# Surrogate-model predictions for known or invented materials

[ML-HSE06] GaGeSeS glass (atomic ratio Ga:Ge:Se:S = 8:22:24:46) (remark: a learned potential made the glass): predicted gap without tail states = 2.58 eV
[ML-r2SCAN] amorphous La47Al25Ge22Ta6 oxide (remark: a learned potential made the glass): predicted energy gap including band tails = 4.16 eV
[ML-r2SCAN] Si₁₈.₃La₁₆.₇Sr₄.₈O₄₇.₅N₁₂.₆ glass (remark: a learned potential made the glass): predicted energy gap including band tails = 3.32 eV
[ML-r2SCAN+D3] SiSbSe glass (atomic ratio Si:Sb:Se = 8:17:75) (remark: a learned potential made the glass): predicted gap without tail states = 1.31 eV